compound; symmetry; method; r2SCAN-calculated gap including spin-orbit effects [eV]
cubic Al3 Au1 O6; I-43m, no. 217; ML-r2SCAN + spin-orbit coupling; 2.0
tetragonal O4 V1 Y1; P4/nbm, no. 125; ML-r2SCAN + spin-orbit coupling; 2.7
orthorhombic C2H8B2F6CaNO; Cmcm, no. 63; ML-r2SCAN + spin-orbit coupling; 7.4
monoclinic Cl1 Ga1 S1; C2/m, no. 12; ML-r2SCAN + spin-orbit coupling; 3.3
LiCu3SbO6; R-3c; ML-r2SCAN + spin-orbit coupling; 1.1
SrTiPb3O6; P-3; ML-r2SCAN + spin-orbit coupling; 2.6
orthorhombic Al1 Sc1 Se5 Sr2; Cmc2_1, no. 36; ML-r2SCAN + spin-orbit coupling; 1.9
triclinic Cs1 P1 S5 Zr1; P-1, no. 2; ML-r2SCAN + spin-orbit coupling; 2.1
tetragonal In2 S2 Te1; I4_1md, no. 109; ML-r2SCAN + spin-orbit coupling; 1.9
monoclinic Be4 H12 Mg1 Zn1; P2_1/c, no. 14; ML-r2SCAN + spin-orbit coupling; 5.2
triclinic C15H15SiSe2; P-1, no. 2; ML-r2SCAN + spin-orbit coupling; 1.3
Sr2LuAlO5; Ima2; ML-r2SCAN + spin-orbit coupling; 3.6